The following values are all machine-learning estimates of the named functional's results, rather than calculations or measurements. Some random noise has been added.

The pair binding energy (energy of the isolated neutral defects minus that of the neutral pair) for the Sc interstitial and an extra N atom between lattice sites in adjacent positions in the orthorhombic Si2N2O lattice, according to ML-HSE06, is 4.7 eV.
Turning to a single Mn atom replacing Ge in the first coordination shell of the Ba-on-Ge substitution in Ge (Fd-3m), the ML-HSE06 neutral-state binding energy amounts to 1.3 eV.
If ML-HSE06 is used for P on the Ce sublattice adjacent to one Bi atom in place of a host Ce atom in CeO2, the resulting defect binding energy (pair and separate parts all uncharged, positive means bound) is 2.9 eV.
The entry for the K(110)/Co2Si-type Ni2Si(100) boundary decorated with C impurities at 1.2e15 cm⁻² (remark: not checked against measurements) records the ML-r2SCAN separation energy per unit area (after relaxation, impurity kept on the side that minimizes the energy) as 1.1 J/m2.
Within the ML-HSE06 approximation, the neutral binding energy (referenced to the two isolated neutral defects, positive if pairing is favoured) for Al on the Zn sublattice as a nearest neighbour of an extra Nb atom between lattice sites in crystalline InGaZnO4, with Ga and Zn ordered in rows takes the value about -0.1 eV.
For the neutral-state binding energy of the 1NN complex of C on the Ge sublattice with the B-on-Si substitution in SiGe (F-43m), ML-HSE06 yields -0.90 eV.
